Estimates for ideal, clean interfaces

titanium disulfide (0001) on 6H silicon carbide (0001)B by estimated r2SCAN+rVV10 → interface separation energy 1.13 J/m^2
ruthenium (10-11) on rhenium (0001) by estimated r2SCAN+rVV10 → interface separation energy 6.16 J/m^2
R-3m Sb(0001) on C2/c Pd5B2(100) by estimated r2SCAN+rVV10 → interface separation energy 1.7 J/m^2
tetragonal yttrium disilicide (001) on Ca3PN (110) by estimated r2SCAN+rVV10 (remark: this method failed a lab check: work of separation) → interface separation energy 1 J/m^2
Mo3Te4 (10-11) on trigonal germanium dioxide (01-11) by estimated r2SCAN+rVV10 (remark: this method failed a lab check: work of separation) → interface separation energy 1.05 J/m^2
zirconium dihydride (101) on silicon diselenide (010) by estimated r2SCAN+rVV10 (remark: this method failed a lab check: work of separation) → interface separation energy 0.57 J/m^2
P63/mmc PtSn(10-10) on P-3m1 BaMg2Sb2(0001) by estimated r2SCAN+rVV10 (remark: this method failed a lab check: work of separation) → interface separation energy 1.36 J/m^2
P63/mmc Co(0001) on P6422 TaSi2(0001) by estimated r2SCAN+rVV10 → interface separation energy 4.52 J/m^2
gold (111) deposited on vanadium monoboride (111) (CrB type) by estimated r2SCAN+rVV10 (remark: this method has passed no lab check, and failed one on pairs that react) → work of interfacial separation per unit area 3.01 J/m^2
antimony (0001) on hexagonal boron nitride (0001) by estimated r2SCAN+rVV10 (remark: this method failed a lab check: work of separation) → interface separation energy 0.28 J/m^2
nickel (111) deposited on Al-terminated Ta2AlC (0001) (211 MAX type) by estimated r2SCAN+rVV10 (remark: this method has passed no lab check, and failed one on pairs that react) → work of interfacial separation per unit area 4.49 J/m^2
tin (100) deposited on V-terminated trivanadium silicide (001) (A15 type) by estimated r2SCAN+rVV10 (remark: this method has passed no lab check, and failed one on pairs that react) → work of interfacial separation per unit area 2.66 J/m^2